LuHI (2L) / ML-r2SCAN+rVV10 (remark: this method failed a lab check) / work of separation: 0.25 J/m²
TiNbTe<sub>4</sub> (2L) / ML-r2SCAN+rVV10 (remark: this method failed a lab check) / work of separation: 0.37 J/m²
bilayer WMnCl5 / ML-r2SCAN+rVV10 (remark: this method failed a lab check) / work of separation: 0.22 J/m²
bilayer VO(OH) / ML-r2SCAN+rVV10 (remark: this method failed a lab check) / work of separation: 0.79 J/m²
Ca<sub>3</sub>Cu<sub>2</sub>O<sub>4</sub>Cl<sub>2</sub> (2L) / ML-r2SCAN+rVV10 (remark: this method failed a lab check) / work of separation: 0.32 J/m²
TaSe<sub>2</sub>Cl<sub>2</sub> (2L) / ML-r2SCAN+rVV10 (remark: this method failed a lab check) / work of separation: 0.23 J/m²
bilayer NaW2O2Cl6 / ML-r2SCAN+rVV10 (remark: this method failed a lab check) / work of separation: 0.24 J/m²
bilayer Ta2S / ML-r2SCAN+rVV10 (remark: this method failed a lab check) / work of separation: 0.62 J/m²
VPt<sub>2</sub>Te<sub>2</sub> (2L) / ML-r2SCAN+rVV10 (remark: this method failed a lab check) / work of separation: 0.43 J/m²
Nb<sub>3</sub>GaSe<sub>6</sub> (2L) / ML-r2SCAN+rVV10 (remark: this method failed a lab check) / work of separation: 0.34 J/m²
bilayer CdBi2O4 / ML-r2SCAN+rVV10 (remark: this method failed a lab check) / work of separation: 0.45 J/m²
AuFeP<sub>2</sub>Se<sub>6</sub> (2L) / ML-r2SCAN+rVV10 (remark: this method failed a lab check) / work of separation: 0.28 J/m²
bilayer MgI2(H2O)2 / ML-r2SCAN+rVV10 (remark: this method failed a lab check) / work of separation: 0.34 J/m²
TaSe<sub>3</sub> (2L) / ML-r2SCAN+rVV10 (remark: this method failed a lab check) / work of separation: 0.38 J/m²
Ga<sub>2</sub>S<sub>5</sub> (2L) / ML-r2SCAN+rVV10 (remark: this method failed a lab check) / work of separation: 0.29 J/m²
TaSe<sub>2</sub>I<sub>2</sub> (2L) / ML-r2SCAN+rVV10 (remark: this method failed a lab check) / work of separation: 0.23 J/m²
CuC<sub>3</sub>NH<sub>4</sub>I (2L) / ML-r2SCAN+rVV10 (remark: this method failed a lab check) / work of separation: 0.22 J/m²
Zr<sub>2</sub>GeAsTe<sub>2</sub> (2L) / ML-r2SCAN+rVV10 (remark: this method failed a lab check) / work of separation: 0.41 J/m²
bilayer Sr(OH)2 / ML-r2SCAN+rVV10 (remark: this method failed a lab check) / work of separation: 0.48 J/m²
bilayer Ni2PI2 / ML-r2SCAN+rVV10 (remark: this method failed a lab check) / work of separation: 0.30 J/m²
PtTeS<sub>4</sub> (2L) / ML-r2SCAN+rVV10 (remark: this method failed a lab check) / work of separation: 0.30 J/m²
two-layer HfTe (bulk space group 194) / ML-r2SCAN+rVV10 (remark: this method failed a lab check) / work of separation: 0.51 J/m²
SnF<sub>4</sub> (2L) / ML-r2SCAN+rVV10 (remark: this method failed a lab check) / work of separation: 0.47 J/m²
NbOCl<sub>2</sub> (2L) / ML-r2SCAN+rVV10 (remark: this method failed a lab check) / work of separation: 0.22 J/m²